Values estimated by a neural network for known or invented materials (not first-principles results):

According to ML-r2SCAN+rVV10 with HSE06 band edges, Rh(111) on BaO(110) (rock salt structure) has an electron barrier of 1.1 eV. At the ML-DFT (r2SCAN) level, AgBiSe2 (R-3m) shows a static dielectric constant of 98. At the ML-r2SCAN+rVV10 level, neutral V_{Se} in Zn4Sn2HgGe2Se5S4 (Imm2, #44) (Se-rich) shows a formation energy of 2.0 eV. According to ML-r2SCAN+rVV10, the ordered Na2Se0.5S0.5 (113) surface (P4/mmm, #123) (from the bulk band edges) has an ionization energy of 4.4 eV. At the ML-r2SCAN+rVV10 level, Ca3ScPS3 (P4/mmm, #123) shows a mean lattice thermal conductivity with one isotope of each element at 300 K by the Boltzmann equation in r2SCAN of 10 W/(m K). According to ML-r2SCAN+rVV10, the AgInS2 (10-14) surface (R-3m, #166) has a surface energy of 0.5 J/m2. At the ML-DFT (r2SCAN) level, Fe_{Al} in Al2O3 (R-3c, #167) (remark: further charges may be stable) shows a transition level above valence band (0/-1) of 4.6 eV. According to ML-r2SCAN+rVV10, MoSi2(101) with an Ir(001) overlayer (remark: this method failed a lab check) has a work of separation of 5.2 J/m². At the ML-r2SCAN+rVV10 level, TiSi(001) with a Fe(110) overlayer (remark: this method failed a lab check) shows a work of separation of 3.7 J/m². According to ML-DFT (PBEsol), NaV3Fe3AlTe (I-4m2, #119) has a bulk modulus of 94 GPa. According to ML-DFT (r2SCAN), a film of crystalline Mo3ZrN4 on a-HfSiO4, with 7 interfacial O atoms per nm² (remark: a learned potential made the glass; this method failed a lab check) has an effective work function of 5.2 eV. At the ML-DD-RSH-CAM level, As_{Se} in KAsSe3 (Pnma, #62) (remark: further charges may be stable) shows a transition level above valence band (+1/0) of 0.7 eV. At the ML-DFT (r2SCAN) level, Sc4BiPSeS (P2/m, #10) shows a formation energy of -1.6 eV/atom. At the ML-r2SCAN+rVV10 level, Ag2HgSnTe2Se2 (C2, #5) (remark: without LO-TO splitting) shows a highest zone-center phonon frequency of 220 cm-1. At the ML-DFT (r2SCAN) level, the MgZnPN3 (101) surface (Cc, #9) (from the bulk band edges) shows an ionization energy of 5.4 eV. According to ML-r2SCAN+rVV10 with HSE06 band edges, WO3(001) on BaTe(100), coincidence cell 2 has a valence offset (film less substrate) of -2.3 eV. According to ML-DFT (r2SCAN), a film of LaCu2 on CdS(0001) has an interface energy of -2.2 J/m². At the ML model of a dielectric-dependent hybrid with spin–orbit coupling level, SrTiO3/Ba0.5Pb0.5TiO3 on SrTiO3(001) (remark: this method failed a lab check) shows an electron barrier from the first layer into the second of -0.2 eV. According to ML-r2SCAN with HSE06 band edges, N on S's site in Zn3CdHgSe3S2 (Cmc21) (remark: further charges may be stable) has a transition level above valence band (0/-1) of 0.1 eV. According to ML-HSE06 on a learned potential's paths, Sr migration by the interstitial mechanism in Sr3Bi(CN2)2F5 (Cm) (charge: 2, path: the easiest) has a migration barrier of 0.8 eV. According to ML-HSE06 with spin-orbit coupling where it matters, averaged at 300 K, over all directions, ordered Hg0.125Zn0.875Te (F-43m, #216) has a mean hole mass in HSE06 of 0.5 mₑ. At the ML-r2SCAN+rVV10 level, Pd4GaSe5 (C2/m, #12) shows a plasma frequency of 2.7 eV. According to an ML model of a learned potential, Te0.81Ge0.11S0.08 glass has a density of 5.4 g/cm³. According to ML-r2SCAN with HSE06 band edges, Li_{Sr} in BaSr2O3 (P-3m1, #164) (remark: further charges may be stable) has a transition level above valence band (0/-1) of 0.9 eV.